Estimates, from a fitted model

# ML-estimated characteristic Debye temperature [kelvin]; ML-estimated melting point [K]
Sr₅Sb₂O₁₀ [Cmc2₁, no. 36] = 432, 2300
Zr₀.₅₈Ni₂Sn₂.₄₂ = 304, 1400
Al₂Zn₅Fe = 366, 1000
BeSnSb₂ = 275, 930
Ba0.91Sr0.09Pb3 [R-3m] = 130, 1000
Ag₅Pd₃ = 259, 1400
Cd₃AlNd₂ = 217, 1200
Rb₂Cu₆P₅ [I4/mmm, no. 139] = 252, 1100
LaCu₀.₉₇Sb₁.₈Tc₀.₂ = 238, 1500
Rh₆W₆C = 381, 2100
Rb3Sn7 = 146, 740
Si3NiPt = 374, 1400
Ag₀.₂W₀.₈Si₂.₀₆ = 544, 1900
FePb = 206, 1200
Hf4Pt2O = 205, 2200
FeIr3 = 372, 2100
PdInCu = 244, 1200
Co₀.₉Fe₁.₁TiGa = 528, 1600
YFe6Sb6 [Cmcm] = 332, 1300
Lu₈C₃ClS₂₅ = 214, 1200
Hf₅FeSb₂ = 257, 2100
Ru₂Si₂₀Y = 540, 1300
CaAgCu₄ = 300, 1200
GdFe₃.₃Ga₈.₇ = 343, 1200